Estimated by a model fitted to DFT

According to ML-r²SCAN+rVV10, the Co (0001) (P6₃/mmc)/ZrNi₃ (0001) (P6₃/mmc) interface has an interface separation energy of 4.1 J/m^2.
According to ML-r²SCAN+rVV10, the Ta₂C (101̄0) (P3̄m1)/TlF (100) (Pbcm) interface (remark: this method failed a lab check: work of separation) has an interface separation energy of 1 J/m^2.
According to ML-r²SCAN+rVV10, the LaSb (100) (Fm3̄m)/BiAlO₃ (112̄0) (R3c) interface (remark: this method failed a lab check: work of separation) has an interface separation energy of 1.4 J/m^2.
According to ML-r²SCAN+rVV10, the W₂C (010) (Pbcn)/NiAl (111) (Pm3̄m) interface has an interface separation energy of 4.8 J/m^2.
According to ML-r²SCAN+rVV10, the TaAs (103) (I4₁md)/Pd₇Se₄ (100) (P2₁2₁2) interface has an interface separation energy of 2.1 J/m^2.
According to ML-r²SCAN+rVV10, the Ca₂AsI (101̄4) (R3̄m)/NaLuS₂ (101̄4) (R3̄m) interface has an interface separation energy of 0.5 J/m^2.
At the ML-r²SCAN+rVV10 level, P63/mmc Lu(10-11) on Pm-3m AuZn(100) shows an interface separation energy of 3.7 J/m^2.
At the ML-r²SCAN+rVV10 level, the WSi₂ (101) (I4/mmm)/Y₂C₃ (100) (I4̄3d) interface shows an interface separation energy of 2.4 J/m^2.
According to ML-r²SCAN+rVV10, the TmTl (100) (Pm3̄m)/SrSn (010) (Cmcm) interface has an interface separation energy of 1.3 J/m^2.
At the ML-r²SCAN+rVV10 level, the Ti (0001) (P6₃/mmc)/Ba₄As₂O (101) (I4/mmm) interface (remark: this method failed a lab check: work of separation) shows an interface separation energy of 1.5 J/m^2.
According to ML-r²SCAN+rVV10, the GaAs (110) (F4̄3m)/Ba₃In₂O₆ (001) (I4/mmm) interface has an interface separation energy of 0.4 J/m^2.
According to ML-r²SCAN+rVV10, P4/nmm SmSF(001) on F-43m GaAs(100) has an interface separation energy of 0.8 J/m^2.
At the ML-r²SCAN+rVV10 level, the VRh₃ (110) (Pm3̄m)/ScAl₃ (100) (Pm3̄m) interface shows an interface separation energy of 4.8 J/m^2.
According to ML-r²SCAN+rVV10, the Th (110) (Fm3̄m)/Al₂O₃ (011̄2) (R3̄c) interface (remark: this method failed a lab check: work of separation) has an interface separation energy of 1.3 J/m^2.
According to ML-r²SCAN+rVV10, the LiI (100) (Fm3̄m)/LaSeF (0001) (P6₃/mmc) interface has an interface separation energy of 0.6 J/m^2.
According to ML-r²SCAN+rVV10, Fm-3m DyH2(111) on Cmcm ZrGe2(001) has an interface separation energy of 1.7 J/m^2.
At the ML-r²SCAN+rVV10 level, the K (110) (Im3̄m)/ErMg (100) (Pm3̄m) interface shows an interface separation energy of 0.7 J/m^2.
At the ML-r²SCAN+rVV10 level, CuZn (110) bonded to YSi (111) (remark: this method has passed no lab check, and failed one on pairs that react) shows a work of interfacial separation per unit area of 2.1 J/m^2.
At the ML-r²SCAN+rVV10 level, Fm-3m TaN(100) on F-43m CdSe(110) (remark: this method failed a lab check: work of separation) shows an interface separation energy of 1 J/m^2.
At the ML-r²SCAN+rVV10 level, the ZrS₂ (0001) (P3̄m1)/AlInN₂ (110) (Pmc2₁) [wurtzite (10-10)] interface shows an interface separation energy of 0.6 J/m^2.
At the ML-r²SCAN+rVV10 level, the SrPd₂ (111) (Fd3̄m)/PdSb₂ (100) (Pa3̄) interface shows an interface separation energy of 1.9 J/m^2.
At the ML-r²SCAN+rVV10 level, the PbClF (001) (P4/nmm)/WSe₂ (0001) (P6₃/mmc) interface shows an interface separation energy of 0.3 J/m^2.
According to ML-r²SCAN+rVV10, the Pr₂O₂Te (101) (I4/mmm)/CaGeN₂ (110) (I4̄2d) interface has an interface separation energy of 1.2 J/m^2.
At the ML-r²SCAN+rVV10 level, Tl (0001) bonded to MoC (101̄1) (remark: this method has passed no lab check, and failed one on pairs that react) shows a work of interfacial separation per unit area of 1.7 J/m^2.